Machine-learning estimates (not first-principles results).

Q: What does ML-r²SCAN give for MgLu2O4 (Pnma)?
A: The static dielectric constant is 20.5.

Task: estimate the ML-r2SCAN, with HSE06's ε∞ result for HfY₂N₂Se₂ (I4₁/acd, #142).
Answer: static dielectric constant 24.9

Q: What does ML-r²SCAN give for BeLi₂F₄ (Cmcm, #63)?
A: The static dielectric constant is 7.2.

Q: What does ML-r2SCAN and r2SCAN+rVV10 give for KSe3 (C2)?
A: The static dielectric constant is 10.4.

Task: estimate the ML-r²SCAN result for BiAlF6 (R-3).
Answer: static dielectric constant 9.1

Q: What does ML-r²SCAN give for In₂MnMgO₄ (I4/mmm, #139)?
A: The static dielectric constant is 23.2.

Task: estimate the ML-r2SCAN and r2SCAN+rVV10 result for K4Na6Ti5Pb5S20 (Pbcn).
Answer: static dielectric constant 16.4

Task: estimate the ML-r2SCANh result for ScLaO₃ (Imma, #74).
Answer: static dielectric constant 33.8